Surrogate-model predictions

compound	method	remark	result
Rh(001) coating on Ti-terminated Ti₂AlN(0001)	surrogate r²SCAN+rVV10	this method has passed no lab check, and failed one on pairs that react	reversible work per unit area to separate the interface into two free surfaces 6.83 J/m^2
film of hexagonal WN(0001) on rock-salt TbAs(100)	surrogate r²SCAN+rVV10	-	work per unit area to separate the interface into two free surfaces 3.05 J/m^2
film of monoclinic MoO₂(010) on hexagonal LaZn₅(0001)	surrogate r²SCAN+rVV10	-	work per unit area to separate the interface into two free surfaces 1.94 J/m^2
film of CsCl-type ThTe(110) on hexagonal CuScO₂(101̄0)	surrogate r²SCAN+rVV10	this method failed a lab check: work of separation	work per unit area to separate the interface into two free surfaces 1.39 J/m^2
film of rhombohedral KLaS₂(0001) on monoclinic NdCuS₂(001)	surrogate r²SCAN+rVV10	-	work per unit area to separate the interface into two free surfaces 0.38 J/m^2
film of cubic Ir(111) on orthorhombic Si₂N₂O(100)	surrogate r²SCAN+rVV10	this method failed a lab check: work of separation	work per unit area to separate the interface into two free surfaces 2.61 J/m^2
film of cubic BaSnO₃(100) on trigonal MgAl₂C₂(0001)	surrogate r²SCAN+rVV10	-	work per unit area to separate the interface into two free surfaces 2.27 J/m^2
film of cubic ScPt(110) on chalcopyrite CaGeN₂(001)	surrogate r²SCAN+rVV10	this method failed a lab check: work of separation	work per unit area to separate the interface into two free surfaces 2.48 J/m^2